- ZrNF (P21/c): ML-r²SCAN largest phonon DOS gap 0 cm^-1
- BaPtTi (Pnma): ML-r²SCAN largest phonon DOS gap 24 cm^-1
- Na2BeO2 (C2/m): ML-r2SCAN+rVV10 largest phonon DOS gap 150 cm^-1
- InGeTe₂ (Pnma, orthorhombic): ML-r2SCAN+rVV10 largest phonon DOS gap 15 cm^-1
- KSr₂YBr₈ (P2/m, monoclinic): ML-r2SCAN+rVV10 largest phonon DOS gap 6 cm^-1
- FeIn2TeO8 (Cmmm): ML-r2SCAN+U largest phonon DOS gap 24 cm^-1
- Ag₃CrF₆ (C2/c, monoclinic): ML-r²SCAN largest phonon DOS gap 50 cm^-1
- SrZn₂P₂ (P3̄m1, trigonal): ML-r2SCAN+rVV10 largest phonon DOS gap 25 cm^-1